Surrogate-model predictions

Crystal	Theory	Remark	Work of separation W_sep [J/m^2]
rock-salt TbAs(100)/trigonal CaMg2Bi2(0001)	ML-predicted r2SCAN+rVV10	this method failed a lab check: work of separation	0.9
Mo(110) on Mg-ended KMgF3(001) (cubic perovskite structure)	ML-predicted r2SCAN+rVV10	this method failed a lab check: a work of adhesion's change between two substrates	0.6
bcc Ra(100)/C15 YPt2(100)	ML-predicted r2SCAN+rVV10	-	2.2
orthorhombic antiperovskite Ba3GeO(010)/triclinic HfZrO4(001) [baddeleyite (001)]	ML-predicted r2SCAN+rVV10	-	1.6
R-3m TlBiS2(10-14) on F-43m ZrCoBi(110)	ML-predicted r2SCAN+rVV10	-	1.4
Ca(111) on C(0001) (graphite structure)	ML-predicted r2SCAN+rVV10	this method failed its lab check	0.7
hexagonal MoC(10-11)/rhombohedral CaGa2As2(10-14)	ML-predicted r2SCAN+rVV10	this method failed a lab check: work of separation	1.8
cubic TiC(100)/tetragonal Sr3Ti2O7(001)	ML-predicted r2SCAN+rVV10	this method failed a lab check: work of separation	0.8
cubic Si(100)/trigonal MgO2H2(0001)	ML-predicted r2SCAN+rVV10	-	0.3
Ag(001) on a β-silicon nitride-structured Si3N4(10−10) substrate	ML-predicted r2SCAN+rVV10	this method failed its lab check	0.9
Im-3m Nb(111) on Cmc21 BaMgF4(010)	ML-predicted r2SCAN+rVV10	this method failed a lab check: work of separation	0.8
Pm-3m ScAl3(100) on R-3 La4Ti3O12(0001)	ML-predicted r2SCAN+rVV10	this method failed a lab check: work of separation	1.2